Machine-learning estimates, not calculations

* I4/mcm V5Si3(101) on I4/m Ti5Se4(100): ML-predicted r2SCAN+rVV10 ideal work of separation 2 J/m2
* P-3m1 PtSe₂(0001) on top of I4₁/amd ScVO₄(101): ML-predicted r2SCAN+rVV10 (remark: this method failed a lab check: work of separation) ideal work of separation 0.4 J/m2
* Pm-3m HoTl(111) on P-3m1 CaCd2Sb2(10-11): ML-predicted r2SCAN+rVV10 (remark: this method failed a lab check: work of separation) ideal work of separation 1.4 J/m2
* Fm-3m Al(111) on top of R-3c Zr₃O(10-11): ML-predicted r2SCAN+rVV10 ideal work of separation 2.8 J/m2